{"formula": "orthorhombic Ag₂ZnGeSe₂S₂", "sg": "No. 42", "xc": "ML-r2SCAN", "maximum piezoelectric strain constant in shear [pC/N]": 8.1}
{"formula": "Cd9SnSe6S5", "sg": "C2", "xc": "ML-r²SCAN+rVV10 and r²SCAN", "maximum piezoelectric strain constant in shear [pC/N]": 12.8}
{"formula": "trigonal Li₂EuSiO₄", "sg": "No. 152", "xc": "ML-PBEsol+U", "maximum piezoelectric strain constant in shear [pC/N]": 3.5}
{"formula": "triclinic GeV₃O₈", "sg": "No. 1", "xc": "ML-PBEsol+U", "maximum piezoelectric strain constant in shear [pC/N]": 9.4}
{"formula": "InAl7As8", "sg": "F-43m", "xc": "ML-r2SCAN", "maximum piezoelectric strain constant in shear [pC/N]": 1.01}
{"formula": "orthorhombic Zn₃CrAs₄", "sg": "No. 31", "xc": "ML-r2SCAN", "maximum piezoelectric strain constant in shear [pC/N]": 3.9}
{"formula": "monoclinic Se₂Ca", "sg": "No. 4", "xc": "ML-r²SCAN+rVV10 and r²SCAN", "maximum piezoelectric strain constant in shear [pC/N]": 4.3}
{"formula": "hexagonal AgAuSc₂O₄", "sg": "No. 187", "xc": "ML-r2SCAN", "maximum piezoelectric strain constant in shear [pC/N]": 0.48}
{"formula": "rhombohedral Mn₂TiSnO₆", "sg": "No. 146", "xc": "ML-r²SCAN+U and HSE06", "maximum piezoelectric strain constant in shear [pC/N]": 10.8}
{"formula": "monoclinic Ag₂HgSiSeS₃", "sg": "No. 8", "xc": "ML-r2SCAN", "maximum piezoelectric strain constant in shear [pC/N]": 30.2}
{"formula": "CdSc2Se2S2", "sg": "Cm", "xc": "ML-r²SCAN and PBEsol+U", "maximum piezoelectric strain constant in shear [pC/N]": 7.4}
{"formula": "orthorhombic CuHfTiO₅", "sg": "No. 19", "xc": "ML-r²SCAN and HSE06", "maximum piezoelectric strain constant in shear [pC/N]": 3.7}
{"formula": "Cd2Ge2SbP3", "sg": "C2", "xc": "ML-r²SCAN+rVV10 and r²SCAN", "maximum piezoelectric strain constant in shear [pC/N]": 2.97}
{"formula": "triclinic YMg₂TaV₃BiO₁₆", "sg": "No. 1", "xc": "ML-r2SCAN", "maximum piezoelectric strain constant in shear [pC/N]": 14.1}
{"formula": "rhombohedral SbMg₂GaO₆", "sg": "No. 146", "xc": "ML-r2SCAN", "maximum piezoelectric strain constant in shear [pC/N]": 4.4}
{"formula": "monoclinic Be₂Ge₂SbP₃", "sg": "No. 5", "xc": "ML-r2SCAN", "maximum piezoelectric strain constant in shear [pC/N]": 2.03}
{"formula": "orthorhombic C₄H₆LiF₅", "sg": "No. 31", "xc": "ML-r²SCAN+rVV10 and HSE06", "maximum piezoelectric strain constant in shear [pC/N]": 11.6}
{"formula": "cubic Hf₃Sb₄O₁₂", "sg": "No. 220", "xc": "ML-r2SCAN", "maximum piezoelectric strain constant in shear [pC/N]": 5.5}
{"formula": "hexagonal O₃Sb₂P", "sg": "No. 189", "xc": "ML-r²SCAN+rVV10 and r²SCAN", "maximum piezoelectric strain constant in shear [pC/N]": 14.4}
{"formula": "monoclinic Cu₂SiAlSe₂S₂", "sg": "No. 5", "xc": "ML-r2SCAN", "maximum piezoelectric strain constant in shear [pC/N]": 2.45}
{"formula": "Ga2SiS", "sg": "I-42d", "xc": "ML-r2SCAN", "maximum piezoelectric strain constant in shear [pC/N]": 8.1}
{"formula": "NdY2Si3Sb3O18", "sg": "P312", "xc": "ML-r2SCAN", "maximum piezoelectric strain constant in shear [pC/N]": 4.8}
{"formula": "trigonal ZnHfTeO₆", "sg": "No. 149", "xc": "ML-r2SCAN", "maximum piezoelectric strain constant in shear [pC/N]": 7.4}
{"formula": "trigonal NaCoRhF₆", "sg": "No. 149", "xc": "ML-r²SCAN+U and HSE06", "maximum piezoelectric strain constant in shear [pC/N]": 1.55}
{"formula": "Sr2AlInTe2O11", "sg": "Cmc21", "xc": "ML-r2SCAN", "maximum piezoelectric strain constant in shear [pC/N]": 6.7}
{"formula": "orthorhombic Ba₆Ce₆YInS₂₁", "sg": "No. 35", "xc": "ML-r²SCAN+rVV10 and r²SCAN", "maximum piezoelectric strain constant in shear [pC/N]": 6.4}
{"formula": "Sr8CaCo7O16", "sg": "P3121", "xc": "ML-r²SCAN+U and HSE06", "maximum piezoelectric strain constant in shear [pC/N]": 4.1}
{"formula": "orthorhombic BaCaSrSb₂", "sg": "No. 36", "xc": "ML-r²SCAN+rVV10 and r²SCAN", "maximum piezoelectric strain constant in shear [pC/N]": 21.8}
{"formula": "Sr3Ge2O7", "sg": "Ima2", "xc": "ML-r2SCAN", "maximum piezoelectric strain constant in shear [pC/N]": 7.0}
{"formula": "CuAlTeSe", "sg": "Cc", "xc": "ML-r2SCAN", "maximum piezoelectric strain constant in shear [pC/N]": 1.08}
{"formula": "Mg4La6O12Se", "sg": "I-43m", "xc": "ML-r2SCAN", "maximum piezoelectric strain constant in shear [pC/N]": 12.2}
{"formula": "orthorhombic Bi₃CaO₇", "sg": "No. 40", "xc": "ML-r²SCAN+U", "maximum piezoelectric strain constant in shear [pC/N]": 9.8}